ML-DFT-r2SCAN gives intermetallic La$_{2}$PtNiSn$_{4}$ (Amm2) an unscreened Drude ħω_p of 3.82 eV.